InGaAs (87.5% In)/In0.375Ga0.625As0.6875Sb0.3125 heterojunction on a (001) GaAs substrate / ML-HSE06 + spin-orbit coupling (remark: this method failed a lab check) / ΔE_v (In0.875Ga0.125As relative to In0.375Ga0.625As0.6875Sb0.3125): -0.3 eV
Na3Ga3SnS8 (R-3m) / ML-r²SCAN / hole mass: 1.1 mₑ
ScZrP (Pnma, orthorhombic) / ML-r²SCAN / bulk resistivity at room temperature: 75 uOhm cm
ML GeSe supported on Ag(100) / ML-r²SCAN+rVV10 / ideal work of separation (unrelaxed): 0.9 J m⁻²
LaSc2Te9As9 (R-3, rhombohedral) / ML-r²SCAN (remark: without LO-TO splitting) / highest Γ-point phonon frequency: 257 1/cm
CuMg2GaSe4 (I-42m, tetragonal) / ML-GW (G₀W₀@HSE06) / estimated bandgap energy: 2.5 eV
IrIn2Sb (Cmcm, orthorhombic) / ML-r²SCAN+rVV10 / ΔE_f: -0.2 eV atom⁻¹
Fe2Ni (I4/mmm, tetragonal) / ML-r²SCAN / plasma energy: 7.0 eV
glassy (BaO)0.883(Y2O3)0.073(Ta2O5)0.045 / ML-r²SCAN+rVV10 (remark: a learned potential made the glass) / modulus of elasticity: 44 GPa
La2MgPtO6 (P2_1/c, monoclinic), N substituting for O, growth conditions giving the lowest defect formation energy / ML-r²SCAN with HSE06 band edges (remark: further charges may be stable) / energy of defect formation with the Fermi level at the gap centre: 3.7 eV
AlGaAs (12.5% Al)/In0.6875Al0.1875Ga0.125P heterojunction on a (001) GaAs substrate / ML-HSE06 + spin-orbit coupling (remark: this method failed a lab check) / ΔE_c (In0.6875Al0.1875Ga0.125P relative to Al0.125Ga0.875As): 0.1 eV
CsYZnTe3 (Cmcm, orthorhombic) / ML-DD-r²SCANH with spin-orbit coupling / estimated bandgap energy: 2.4 eV
ZnTe/Ge heterojunction on a (001) GaAs substrate / ML-HSE06 + spin-orbit coupling (remark: this method failed a lab check) / ΔE_v (ZnTe relative to Ge): -0.3 eV
(123)-oriented Fr6AlGaTe4Se surface (Immm, orthorhombic), from the bulk band edges / ML-HSE / valence band maximum below the vacuum level: 3.6 eV
Nb11AgMo4O28 (P2, monoclinic) / ML-r²SCANh / estimated bandgap energy: 0.8 eV
LaScO3/NaSbO3 heterojunction on a (001) BiScO3 substrate / an ML model of a dielectric-dependent hybrid + spin-orbit coupling (remark: this method failed a lab check) / ΔE_c (NaSbO3 relative to LaScO3): -3.9 eV
glassy (TeO2)0.726(Ta2O5)0.274 / ML-r²SCAN+rVV10 (remark: a learned potential made the glass) / ΔE_f: -2.0 eV atom⁻¹
glassy Ge31Si11As31Te8S19 (at.%) / ML-HSE (remark: a learned potential made the glass) / estimated bandgap without tail states: 1.7 eV
amorphous Sb40Se51Te9 / ML-r²SCAN+rVV10 (remark: a learned potential made the glass) / density: 5.3 g/cm3
MgRhPt6 (P4/mmm, tetragonal), neutral Mg vacancy, Mg-rich growth conditions / ML-r²SCAN / E_form: 3.1 eV
Na9Tl3HgFe7W6O32 (Cm, monoclinic) / ML-r²SCAN+U / ΔE_f: -1.9 eV atom⁻¹
(213)-oriented Pd2CoAl surface (I4/mmm, tetragonal) / ML-r²SCAN / electron work function: 4.5 eV
Zr (P6_3/mmc, hexagonal), dilute limit of Ru doping / ML-r²SCAN / solution energy relative to the elemental solute: 0.4 eV
AuGa2/GaP(110) contact / ML-r²SCAN / specific interfacial energy: 0.9 J m⁻²
Fr3Sc2I6F9 (Pnma, orthorhombic) / ML-HSE06+D3 / ΔE_f: -2.4 eV atom⁻¹
Sr2BiO2(AsO4) (Cmc2_1, orthorhombic) / ML-r²SCAN (remark: without LO-TO splitting) / highest Γ-point phonon frequency: 831 1/cm
Si2N2O(110)/GaSb(110) interface / ML-r²SCAN+rVV10 with HSE06 band edges / ΔE_v (Si2N2O relative to GaSb): -2.4 eV
glassy Ge46Sb22Te8Se24 (at.%) / ML-r²SCAN with HSE06's shift (remark: a learned potential made the glass; this method failed a lab check) / estimated optical band gap E_g from the Tauc plot: 0.4 eV
Ho2Pt8B (Pm), (012) surface / ML-r²SCAN / specific surface energy: 1.6 J m⁻²
Na(110)/Pt-terminated PtCoO2(0001) (delafossite type) stack / ML-r²SCAN+rVV10 (remark: this method failed a lab check) / interfacial cleavage energy: 2.7 J m⁻²
AuSiTe3 (C2/m, monoclinic) / ML-r²SCAN+rVV10 / plasma energy: 2.1 eV
solid solution of sulfur in copper at a temperature of 400 K / ML-r²SCAN / GB segregation free energy: -1.0 eV